Machine-learning estimates, not calculations

| Formula | Case | Functional | Binding energy for Si_Hf(-2) + K_i(+1) → Si_Hf–K_i(-1) [eV] |
|---|---|---|---|
| polar orthorhombic HfO2 | nearest-neighbor pair of a K atom at an interstitial site and a Si_Hf substitution | ML-estimated HSE06 | 1.19 |